Estimated by a model fitted to DFT

1. alpha-quartz SiO2 (space group P3221), Al on Si's site next to Se on O's site: estimated hybrid DFT (HSE06) (remark: shallow levels aren't counted) (0/-) level relative to the valence band maximum 3.23 eV
2. 4H-silicon carbide (space group P63mc, hexagonal), complex of Sb incorporated on the C sublattice and Ti incorporated on the Si sublattice (Sb_C–Ti_Si): ML-hybrid DFT (HSE06) (remark: shallow levels aren't counted) (2+/+) level relative to the valence band maximum 0.17 eV
3. hexagonal lanthanum oxide, complex of F incorporated on the O sublattice and a Co interstitial defect (F_O–Co_i): ML-estimated hybrid DFT (HSE06) (remark: shallow levels aren't counted) (4+/3+) level relative to the valence band maximum 1.26 eV
4. ordered Hf0.5Zr0.5O2 (space group Pc, monoclinic), complex of Ag incorporated on the Zr sublattice and Sb incorporated on the Hf sublattice (Ag_Zr–Sb_Hf), alloy with ordered site occupancy: ML-estimated hybrid DFT (HSE06) (remark: shallow levels aren't counted) (2+/+) level relative to the valence band maximum 0.38 eV